Crystal, Method, Remark, Formation energy per atom (ΔE_f) [eV per atom]
amorphous Si58Ta30Sc12 oxide, ML-r2SCAN meta-GGA, a learned potential made the glass, -3.00
non-crystalline Y0.42Si0.41Sr0.17O1.62, ML-r2SCAN meta-GGA, a learned potential made the glass, -3.40
amorphous As62Y38 oxide, ML-r2SCAN meta-GGA, a learned potential made the glass, -2.57
non-crystalline Ge18Sb8Se74, ML-r2SCAN+D3, a learned potential made the glass, -0.11
amorphous Se66Mg23Ta11 oxide, ML-r2SCAN meta-GGA, a learned potential made the glass, -1.97
non-crystalline As13Ge29Sb22Te36, ML-r2SCAN+D3, a learned potential made the glass, 0.06
non-crystalline Si0.45Sr0.38Sc0.17O1.535, ML-r2SCAN meta-GGA, a learned potential made the glass, -3.25
non-crystalline Si0.67Y0.33O1.835, ML-r2SCAN meta-GGA, a learned potential made the glass, -3.20
non-crystalline Ti0.55Si0.45O2, ML-r2SCAN meta-GGA, a learned potential made the glass, -2.94
non-crystalline As22S64Sb14, ML-r2SCAN+D3, a learned potential made the glass, -0.09
non-crystalline Ge28S72, ML-r2SCAN+D3, a learned potential made the glass, -0.22
non-crystalline Mg0.52Si0.41Al0.07O1.445, ML-r2SCAN meta-GGA, a learned potential made the glass, -2.94
non-crystalline As5Ga9Sb12Se50Te24, ML-r2SCAN+D3, a learned potential made the glass, -0.14
non-crystalline Al0.46Y0.29Si0.25OxNy (N/(N+O) = 0.25), ML-r2SCAN meta-GGA, a learned potential made the glass, -2.76
non-crystalline S59Si41, ML-r2SCAN+D3, a learned potential made the glass, -0.52
amorphous Ge28Si31Te41, ML-r2SCAN+D3, a learned potential made the glass, 0.07
non-crystalline Ga23Se14Si17Te46, ML-r2SCAN+D3, a learned potential made the glass, -0.22
non-crystalline Si0.75Y0.25O1.875, ML-r2SCAN meta-GGA, a learned potential made the glass, -3.12
non-crystalline Sb23Sc34Se12Te31, ML-r2SCAN+D3, a learned potential made the glass, -0.80
non-crystalline Si0.56Al0.44O1.78, ML-r2SCAN meta-GGA, a learned potential made the glass, -2.98
amorphous Si71Ta23Al6 oxynitride with 19% N, ML-r2SCAN meta-GGA, a learned potential made the glass, -2.49
non-crystalline Si0.63Al0.23Ti0.14OxNy (N/(N+O) = 0.35), ML-r2SCAN meta-GGA, a learned potential made the glass, -2.25
non-crystalline Ge22Pt32Se21Te25, ML-r2SCAN+D3, a learned potential made the glass, -0.58
amorphous Se97Y3 oxynitride with 33% N, ML-r2SCAN meta-GGA, a learned potential made the glass, -1.09
non-crystalline Mg0.45Si0.33Ti0.22O1.55, ML-r2SCAN meta-GGA, a learned potential made the glass, -2.99
amorphous (SiO2)0.895(Al2O3)0.066(Ta2O5)0.039, ML-r2SCAN meta-GGA, a learned potential made the glass, -2.93
non-crystalline As48Sb9Si13Te30, ML-r2SCAN+D3, a learned potential made the glass, 0.07
non-crystalline AlOxNy (N/(N+O) = 0.12), ML-r2SCAN meta-GGA, a learned potential made the glass, -2.84
amorphous Mg62Si25La7Ta6 oxide, ML-r2SCAN meta-GGA, a learned potential made the glass, -2.99
amorphous Al39Si31Ta30 oxide, ML-r2SCAN meta-GGA, a learned potential made the glass, -2.98
amorphous Ti62Sb38 oxynitride with 14% N, ML-r2SCAN meta-GGA, a learned potential made the glass, -2.18
non-crystalline La0.59Si0.34Sc0.07O1.67, ML-r2SCAN meta-GGA, a learned potential made the glass, -3.47